Q: What does ML-r2SCAN give for Na3B4C4 (P-6m2)?
A: The incompressibility is 131 GPa.